A fitted model's guesses for possibly hypothetical materials (not simulated directly):

formula, space group, method, formation energy per atom including spin-orbit coupling [eV atom⁻¹]
PdW2S4, R-3m, ML-r2SCAN, -0.59